# A fitted model's guesses for materials that may not exist

[ML-r²SCAN] Si3Ti/amorphous ZrO2 (remark: a learned potential made the glass): rigid work of separation = 1.88 J/m²